Estimates, from a fitted model

# ML-estimated energy gap [electron-volts]; ML-estimated θ_D [K]
Cu<sub>0.96</sub>H<sub>0.04</sub>CSNI<sub>0.01</sub> = 3.7 262
SnH<sub>4</sub>C<sub>6</sub>S<sub>2</sub> = 2.5 211
S3Se3Si2Sn = 2.1 193
Ba<sub>3</sub>S<sub>9</sub>Sb<sub>2</sub> = 2.3 212
Ca<sub>2</sub>N<sub>3</sub>Ta (P6<sub>3</sub>mc, no. 186) = 2.7 392
CrGaMnO<sub>4</sub> = 3.0 547
Ba<sub>2</sub>HfS<sub>3.2</sub>Te<sub>0.8</sub> = 1.3 233
NaIn<sub>3</sub>Se<sub>1.25</sub>S<sub>3.75</sub> = 2.4 225
Rb<sub>0.03</sub>Cs<sub>0.97</sub>InTe<sub>2</sub> = 2.1 116
Cs<sub>2</sub>PbI<sub>5.8</sub>Br<sub>0.2</sub> = 1.7 97.7
Hg2In2Se2O3 = 1.4 185
Ni<sub>2</sub>O<sub>8</sub>V<sub>2</sub>Zn = 2.1 502
Au0.9Sc0.1CuO2 = 1.2 250
S<sub>3</sub>SeTi<sub>2</sub> = 0.47 293
BaSe<sub>6</sub>V<sub>2</sub> = 0.73 173
BaTi0.86Zr0.14O3 = 3.3 417